Estimates, from a fitted model

For each compound: ML-estimated in-plane lattice constant [ångströms]; ML-estimated room-temperature thermal conductivity [W/(cm K)]; ML-estimated Debye θ [K]
EuCu5Te [R-3m] 4.783 0.120 250
ReLiSr2O6 [Fm-3m, no. 225] 6.43 0.0239 370
Mo4.61Re0.39Si3 [I4/mcm, no. 140] 10.06 0.132 520
Rh2PrB2 [I4/mmm, no. 139] 3.938 0.216 330
YTc0.7Re1.3 [P63/mmc] 5.744 0.143 250
ErSnPt [P63mc] 6.56 0.161 250
Ce0.16Gd0.84 [R-3m] 4.331 0.060 160
YbFe0.3Si2Tc1.7 [I4/mmm, no. 139] 5.699 0.0439 340